amorphous Lu₀.₉₂Mg₀.₀₅B₀.₀₃O₀.₂₈N₀.₇₉₇ was studied in ML-r2SCAN+rVV10 (remark: a learned potential made the glass), where its density equals 9.5 g/cm³. Within ML-r2SCAN, amorphous Si₀.₆₃Sc₀.₁₈Al₀.₁₉O₁.₂₁N₀.₄₀₃ (remark: a learned potential made the glass) is found to have a formation energy of -2.6 eV/atom. Lanthanum incorporated on the yttrium sublattice in tetragonal Y₄Si₂O₇S₃ in I4₁/amd, No. 141 (in the growth limit that most favours this defect) was studied in ML-r2SCAN with HSE06 band edges (remark: further charges may be stable), where its formation energy with Fermi level in mid gap equals 0.2 eV. Within ML-r2SCAN, Cu2Ga2Te3S in C2 is found to have a static dielectric constant of 13. Within ML-PBEsol, the (100) surface of NaCuGe3Se3 in P42/mnm is found to have a work function of 4.4 eV. A sulfur monovacancy in monoclinic Na₂CuSbS₃ in P2₁/c, No. 14 (in the growth limit that most favours this defect) was studied in ML-r2SCAN with HSE06 band edges (remark: further charges may be stable), where its formation energy with Fermi level in mid gap equals 1.4 eV. Within ML-r2SCAN+rVV10, Os(0001) bonded to V-terminated V₃Si(111) (A15 structure) (remark: this method failed a lab check) is found to have a work of separation of 5.1 J/m². orthorhombic InZrSbO₆ in C222₁, No. 20 was studied in ML-HSE06+D3, where its predicted band gap equals 4.0 eV. Within ML-r2SCAN, the (112̄2) surface plane of hexagonal TiNb₆V₂Co₉ in P6₃/mmc, No. 194 is found to have a work function of 4.2 eV. Within ML-r2SCAN, amorphous Fe72Ni15B13 (remark: a learned potential made the glass) is found to have a density of 7.6 g/cm³. monoclinic NiSi(PF₄)₂ in P2₁/m, No. 11 was studied in ML-r2SCAN+U, where its electron effective mass equals 12 m_e. Within ML-r2SCAN, Si3Te5Se in P21/c (temperature: 300) is found to have a mean lattice thermal conductivity with one isotope of each element at 300 K by the Boltzmann equation in r2SCAN of 0.7 W/(m K). Within ML-r2SCAN, trigonal Ba₃Bi₂W₂O₁₂ in P3̄c1, No. 165 is found to have a hole mass of 0.7 m_e. Within an ML model of a learned potential, amorphous GeO₁.₂₆₃N₀.₄₉₁ is found to have a density of 3.7 g/cm³. NaTa0.5Sb0.5O3/BiAl0.75Sc0.25O3 on SrTiO3(001) was studied in an ML model of a dielectric-dependent hybrid with spin–orbit coupling (remark: this method failed a lab check), where its hole barrier from the first layer into the second equals -1.3 eV. Within ML-BEEF-vdW, on RPBE's structures, the (010) surface plane of orthorhombic ScGe in Cmmm, No. 65 is found to have an adsorption energy of O by BEEF-vdW of -1.3 eV.